Estimated by a model fitted to DFT

When Cu on Hf's site next to In on Hf's site in monoclinic HfO2 (P21/c) is calculated with ML-estimated HSE06, the binding energy (positive if they attract) (Cu_Hf(-3) + In_Hf(-1) → Cu_Hf–In_Hf(-4)) is -0.4 eV.

We ran ML-estimated HSE06 on the (K(i) + Sb(Si)) complex in c-Si and found that its binding energy (positive if they attract) (between neutral defects) is -0.12 eV.